Approximate values: calculated results with some random noise added.

With exchange and correlation described by approximate HSE, the binding energy (positive if they attract) (between neutral defects) for the O$_\text{N}$–Hf$_\text{Si}$ center in β-Si$_{3}$N$_{4}$ (remark: the host may rearrange around O_N(0)) is about 0.87 eV.
Based on approximate HSE, the binding energy (positive if they attract) (between neutral defects) for the V$_\text{Zn}$–W$_\text{In}$ center in InGaZnO$_{4}$ (#10, long-range-ordered alloy) (remark: the host may rearrange around v_Zn(0)) is estimated at 4.69 eV.
The table lists the approximate HSE binding energy (positive if they attract) (between neutral defects) for the V$_\text{O}$–Mg$_\text{Zr}$ center in monoclinic ZrO$_{2}$ (#14) as 6.6 eV.
For a system consisting of F on O's site next to a vacancy of Ti in rutile TiO2 (P42/mnm) (remark: sensitive to the host's soft mode; the host may rearrange around F_O–v_Ti(0); F_O–v_Ti can rearrange into a lower defect; the host may rearrange around v_Ti(0)), the approximate HSE binding energy (positive if they attract) (between neutral defects) is about 1.96 eV.
What does approximate HSE give for the binding energy (positive if they attract) (between neutral defects) of the Ti$_\text{Hf}$–Ca$_\text{Hf}$ center in baddeleyite-type HfO$_{2}$ (remark: the host may rearrange around Ca_Hf–Ti_Hf(0); the host may rearrange around Ca_Hf(0))? about 0.59 eV.
The short answer is that the approximate HSE binding energy (positive if they attract) (between neutral defects) for the Ti$_\text{Si}$–Al$_\text{Si}$ center in 4H-SiC (#186) (remark: a level of Al_Si(0) may be missing) is -0.26 eV.
For the Ti$_\text{Hf}$–N$_\text{O}$ center in monoclinic HfO$_{2}$, the binding energy (positive if they attract) (between neutral defects) expected from approximate HSE is 0.38 eV.
Approximate HSE | Be on B's site next to O on N's site in h-BN (P63/mmc) | binding energy (positive if they attract) (between neutral defects) | about 6.40 eV
The table lists the approximate HSE binding energy (positive if they attract) (between neutral defects) for the V$_\text{Y}$–Al$_\text{Y}$ center in bixbyite Y$_{2}$O$_{3}$ (remark: the host may rearrange around Al_Y–v_Y(0)) as 0.93 eV.
For the binding energy (positive if they attract) (between neutral defects) of the H$_\text{i}$–C$_\text{As}$ center in zinc-blende GaAs (#216), approximate HSE yields 2.91 eV.
For the Sn$_\text{Hf}$–C$_\text{O}$ center in baddeleyite-type HfO$_{2}$, the approximate HSE binding energy (positive if they attract) (between neutral defects) is about 0.7 eV.
Note that the approximate HSE binding energy (positive if they attract) (between neutral defects) for the P$_\text{Si}$–B$_\text{Ge}$ center in zinc-blende SiGe (long-range-ordered alloy) (remark: P_Si(+1) can rearrange into a lower defect) is 1.4 eV.
We consider the F$_\text{i}$–As$_\text{Si}$ center in low quartz (SiO$_{2}$) (remark: F_i can rearrange into a lower defect), for which the approximate HSE binding energy (positive if they attract) (between neutral defects) is about 4.57 eV.
The table lists the approximate HSE binding energy (positive if they attract) (between neutral defects) for the N$_\text{O}$–Ca$_\text{Y}$ center in bixbyite Y$_{2}$O$_{3}$ as about 1.2 eV.
According to approximate HSE, the binding energy (positive if they attract) (between neutral defects) for the V$_\text{La}$–N$_\text{O}$ center in rhombohedral LaAlO$_{3}$ (#167) (remark: the host may rearrange around N_O–v_La(0)) equals 4.2 eV.
For a system consisting of the V$_\text{N}$–O$_\text{N}$ center in wurtzite AlN (#186), the approximate HSE binding energy (positive if they attract) (between neutral defects) is about 1.41 eV.
As for the Si$_\text{Zn}$–S$_\text{O}$ center in wurtzite ZnO (#186), the binding energy (positive if they attract) (between neutral defects) with approximate HSE comes out at -0.75 eV.
